Q: What does ML-r2SCAN+rVV10 give for La₄SbAsSe₂ (R3̄)?
A: The bare plasma frequency ωpl is 3.54 eV.

Q: What does ML-r2SCAN give for Ti₃Pt₅ (Cmmm)?
A: The bare plasma frequency ωpl is 3.25 eV.

Q: What does ML-r2SCAN give for Sr₃Ni₂Rh₂Ge₄ (Immm)?
A: The bare plasma frequency ωpl is 3.08 eV.

Q: What does ML-r2SCAN give for ZrRhIrSn (I-4m2)?
A: The bare plasma frequency ωpl is 2.23 eV.

Q: What does ML-r2SCAN give for Au3BiGa2 (P21/m)?
A: The bare plasma frequency ωpl is 5.39 eV.

Q: What does ML-r2SCAN give for CrMnIrAl (F4̄3m)?
A: The bare plasma frequency ωpl is 3.88 eV.

Task: estimate the ML-r2SCAN result for V₂W₂Mo₅ (P1̄).
Answer: bare plasma frequency ωpl 6.57 eV

Q: What does ML-r2SCAN give for Mg2Cu2HgTe5 (Fm-3m)?
A: The bare plasma frequency ωpl is 3.12 eV.

Task: estimate the ML model of the bands' velocities (r2SCAN, with PBEsol's spin-orbit correction) result for K₃Ca₂InGa₃Sn₄ (Pnma).
Answer: plasma energy ħω_p (r2SCAN) 2.05 eV

Q: What does ML-r2SCAN give for TiNb₁₁Si₇O₂ (P6₃/mcm)?
A: The plasma energy ħω_p (r2SCAN) is 2.57 eV.

Task: estimate the ML-r2SCAN result for LaMnAgAs₂ (P4mm).
Answer: bare plasma frequency ωpl 1.54 eV

Task: estimate the ML-r2SCAN result for CaCoInSn (Cmc2₁).
Answer: bare plasma frequency ωpl 2.80 eV

Task: estimate the ML-r2SCAN result for BaCaScAl₅Zn₂Ni (P3̄m1).
Answer: bare plasma frequency ωpl 3.51 eV

Q: What does ML-r2SCAN+rVV10 give for LaPdTe (P63/mmc)?
A: The bare plasma frequency ωpl is 1.18 eV.

Q: What does ML-r2SCAN give for PuRu₃B₂ (P6/mmm)?
A: The bare plasma frequency ωpl is 3.63 eV.

Q: What does ML-r2SCAN give for Ti₄Ta₅Nb₄ (C2/m)?
A: The bare plasma frequency ωpl is 4.00 eV.